Surrogate-model predictions

[ML-HSE06] bixbyite In2O3, Cd_In-Ga_In pair (remark: shallow levels aren't counted): thermodynamic charge transition level (+1/0) from the valence band = 0.45 eV
[ML-predicted HSE06] wurtzite GaN (space group P63mc), F on N's site next to interstitial Fe (remark: shallow levels aren't counted): ε(+3/+2) above the valence band maximum = 1.17 eV
[surrogate HSE06] bulk 2H-MoS2, P on Mo's site next to interstitial F (remark: shallow levels aren't counted): position of the -1/-2 level above the VBM = 0.71 eV
[ML-HSE06] α-quartz SiO2, Br on O's site next to Zn on Si's site (remark: shallow levels aren't counted): transition level above valence band (+1/0) = 1.58 eV